Estimates for ideal, clean interfaces

At the surrogate r2SCAN+rVV10 level, a SrAl4O7 (001)/Ca3PN (110) stack shows a W_sep of 1.5 J/m^2.
According to surrogate r2SCAN+rVV10, a CaH2 (100)/BeF2 (10-10) stack has a W_sep of 0.9 J/m^2.
At the surrogate r2SCAN+rVV10 level, a Hf3Te2 (001)/Ca3Ti2O7 (110) stack (remark: this method failed a lab check: work of separation) shows a W_sep of 0.4 J/m^2.
At the surrogate r2SCAN+rVV10 level, a LiPb (11-20)/Co2MnAl (110) stack shows a W_sep of 1.9 J/m^2.